| Crystal | Method | Remark | Valence band lineup (RbTmO2 measured from NbO2) [eV] |
|---|---|---|---|
| RbTmO2 (10-14)/NbO2 (101) interface | ML-r²SCAN+rVV10 with HSE06 band edges | 4f levels left out | -2.35 |